Neural-network predictions:

[ML-r²SCAN and r²SCAN+rVV10] Ba4Sn6Se9O3 (R3c): ε(0) = 15.7
[ML-r²SCAN+U, with HSE06's ε∞] Zr11VO24 (P1): ε(0) = 21.2
[ML-DFT (r2SCAN)] rubidium chlorate (RbClO3) (R3m): ε(0) = 5.07
[ML-DFT (r2SCAN)] Ag2VO3F (P2_1/c): ε(0) = 15.3
[ML-r²SCAN and r²SCAN+rVV10] Ba2MgS3 (Pnma): ε(0) = 11.1
[ML-r²SCAN+U and HSE06] cadmium sulfate (CdSO4) (Pmm2): ε(0) = 8.5
[ML-DFT (r2SCAN)] HgY2S4 (Pnma): ε(0) = 16.5
[ML-r²SCAN+U+rVV10 and HSE06] Cs4U3CdCl15 (C2/c): ε(0) = 7.5
[ML-r²SCAN and r²SCAN+rVV10] HgCd3Te4 (I-42m): ε(0) = 12.9
[ML-r²SCAN and r²SCAN+rVV10] Ag3H8C12Se6N3O3 (C2/c): ε(0) = 6.21
[ML-DFT (r2SCAN)] ZnInAlO4 (Cmcm): ε(0) = 11.1
[ML-DFT (r2SCAN)] LaGaN2 (C2/c): ε(0) = 31.2
[ML-HSEsol] Mg2In4SeS7 (Cm): ε(0) = 12.6
[ML-r²SCAN and r²SCAN+rVV10] nickel phosphorus trisulfide (NiPS3) (R-3): ε(0) = 9.3
[ML-r²SCAN and r²SCAN+rVV10] potassium calcium bromide (KCaBr3) (Pnma): ε(0) = 6.6
[ML-DFT (r2SCAN)] Ba8CaMg3O12 (Cc): ε(0) = 23.4